Zn2AuCaGe (#107)
functional: ML-r2SCAN meta-GGA
ω_p: 5.7 eV

SnInTe3 (#12)
functional: ML-r2SCAN+rVV10
ω_p: 1.9 eV

Co2Tb2I (#194)
functional: ML-r2SCAN+rVV10
ω_p: 2.3 eV

Zn2Ni42PtW3 (Pm)
functional: ML-r2SCAN meta-GGA
ω_p: 2.4 eV

Ga2InAg4 (#1)
functional: ML-r2SCAN meta-GGA
ω_p: 5.3 eV

ordered HfGa0.5Al0.5 (#44)
functional: ML-r2SCAN meta-GGA
ω_p: 4.5 eV

YOsZn2 (Immm)
functional: ML-r2SCAN meta-GGA
ω_p: 4.2 eV

Cu3Ca2Si (#25)
functional: ML-r2SCAN meta-GGA
ω_p: 4.7 eV

Sc6In2OHf (#146)
functional: ML-r2SCAN meta-GGA
ω_p: 1.4 eV

RhPd3Ag3Mg5 (#26)
functional: ML-r2SCAN meta-GGA
ω_p: 5.2 eV

TcIrCoHf (#47)
functional: ML-r2SCAN meta-GGA
ω_p: 4.5 eV

Mg4In5Cu2 (P2/m)
functional: ML-r2SCAN meta-GGA
ω_p: 6.6 eV

CeAl2Ge2 (P-3m1)
functional: ML-r2SCAN meta-GGA
ω_p: 3.5 eV

PuNpB4 (#191)
functional: ML-r2SCAN meta-GGA
ω_p: 2.5 eV

Ag3Sr2Mg (#123)
functional: ML-r2SCAN meta-GGA
ω_p: 5.5 eV

Ge10Bi5Ir4Au6 (#139)
functional: ML-r2SCAN meta-GGA
ω_p: 3.5 eV